Estimates for ideal, clean interfaces

Calculations on a film of hexagonal Hf₅Si₃(0001) on cubic HfRu(111) with surrogate r2SCAN+rVV10 yield a work of separation of 5.5 J/m^2. Calculations on a film of orthorhombic Ba₃P₄(010) on hexagonal K₃Sb(101̄1) with surrogate r2SCAN+rVV10 yield a work of separation of 0.6 J/m^2. With surrogate r2SCAN+rVV10, we obtain for a film of cubic V₃Si(100) on cubic LaSb(100) a work of separation of 2.6 J/m^2. Calculations on a film of hexagonal V₂AlC(0001) on rhombohedral RbSmS₂(101̄4) with surrogate r2SCAN+rVV10 (remark: this method failed a lab check: work of separation) yield a work of separation of 2 J/m^2. Calculations on Pnma Ca2GeO4(100) on R-3m KErTe2(10-11) with surrogate r2SCAN+rVV10 yield a work of separation of 0.8 J/m^2. With surrogate r2SCAN+rVV10, we obtain for a film of tetragonal In(101) on tetragonal BaWO₄(101) (remark: this method failed a lab check: work of separation) a work of separation of 0.4 J/m^2. Calculations on a film of orthorhombic Nb₃B₄(001) on cubic CuAu₃(110) with surrogate r2SCAN+rVV10 yield a work of separation of 3.8 J/m^2. Calculations on a film of cubic Au(111) on cubic BaSe(100) with surrogate r2SCAN+rVV10 (remark: this method failed a lab check: work of separation) yield a work of separation of 0.8 J/m^2. With surrogate r2SCAN+rVV10, we obtain for a film of tetragonal Hf₃Si₂(100) on cubic K₂Se(111) (remark: this method failed a lab check: work of separation) a work of separation of 0.9 J/m^2. Calculations on a film of cubic Ca(111) on monoclinic Y₂Si₂O₇(110) with surrogate r2SCAN+rVV10 (remark: this method failed a lab check: work of separation) yield a work of separation of 1.1 J/m^2. Calculations on a film of rhombohedral Bi(0001) on cubic GaAs(110) with surrogate r2SCAN+rVV10 (remark: this method failed a lab check: work of separation) yield a work of separation of 0.4 J/m^2. Calculations on I4/mmm In(110) on I4/m Zr5Te4(110) with surrogate r2SCAN+rVV10 yield a work of separation of 1 J/m^2. Calculations on a film of TiSi₂(001) (Cmcm) on tetragonal In(110) with surrogate r2SCAN+rVV10 yield a work of separation of 1.4 J/m^2. With surrogate r2SCAN+rVV10, we obtain for a film of rhombohedral Sr₃P₂O₈(0001) on trigonal Mg₃Sb₂(101̄1) a work of separation of 0.7 J/m^2. With surrogate r2SCAN+rVV10, we obtain for a film of tetragonal YSi₂(001) on cubic RuAl(100) a work of separation of 5.5 J/m^2. With surrogate r2SCAN+rVV10, we obtain for a film of hexagonal Pm(0001) on hexagonal Hf(0001) a work of separation of 2.8 J/m^2. With surrogate r2SCAN+rVV10, we obtain for a film of hexagonal La(0001) on orthorhombic Nb₃B₄(001) a work of separation of 3 J/m^2. With surrogate r2SCAN+rVV10, we obtain for a film of cubic BP(110) on orthorhombic CsS(101) a work of separation of 0.4 J/m^2. Calculations on a film of cubic RbF(100) on rhombohedral CaCN₂(011̄2) with surrogate r2SCAN+rVV10 yield a work of separation of 0.4 J/m^2. Calculations on a film of orthorhombic NiB(111) on cubic LuMg(110) with surrogate r2SCAN+rVV10 yield a work of separation of 3.5 J/m^2. With surrogate r2SCAN+rVV10, we obtain for a film of orthorhombic IrGe(011) on orthorhombic Ni₂Ge(001) a work of separation of 3.1 J/m^2. Calculations on a film of hexagonal Mo₂GaC(101̄2) on hexagonal VB₂(101̄1) with surrogate r2SCAN+rVV10 yield a work of separation of 2.8 J/m^2. Calculations on P63/mmc WB2(0001) on R-3m NaYS2(0001) with surrogate r2SCAN+rVV10 (remark: this method failed a lab check: work of separation) yield a work of separation of 0.5 J/m^2. Calculations on a film of orthorhombic IrGe(101) on cubic InP(111)B with surrogate r2SCAN+rVV10 (remark: this method failed a lab check: work of separation) yield a work of separation of 2.2 J/m^2. With surrogate r2SCAN+rVV10, we obtain for a film of rhombohedral PdCoO₂(0001) on cubic NdSb(100) a work of separation of 3.3 J/m^2. Calculations on a film of cubic YZn(111) on hexagonal YB₂(101̄1) with surrogate r2SCAN+rVV10 yield a work of separation of 2.5 J/m^2. Calculations on a film of cubic Nb₃Au(100) on tetragonal Zr₃GeO₈(001) with surrogate r2SCAN+rVV10 (remark: this method failed a lab check: work of separation) yield a work of separation of 2.3 J/m^2. Calculations on a film of orthorhombic ScSi(010) on rhombohedral HgIn(101̄4) with surrogate r2SCAN+rVV10 yield a work of separation of 1.6 J/m^2. Calculations on a film of cubic Ca(110) on cubic PdCu₃(100) with surrogate r2SCAN+rVV10 yield a work of separation of 2.4 J/m^2. With surrogate r2SCAN+rVV10, we obtain for Pm-3m MgAg(111) on F-43m BeTe(111)B (remark: this method failed a lab check: work of separation) a work of separation of 1.2 J/m^2. With surrogate r2SCAN+rVV10, we obtain for a film of cubic Mo(110) on tetragonal AgInTe₂(110) (remark: this method failed a lab check: work of separation) a work of separation of 2.1 J/m^2. With surrogate r2SCAN+rVV10, we obtain for Fm-3m HfO2(110) on Pm-3m CsAu(110) a work of separation of 0.7 J/m^2.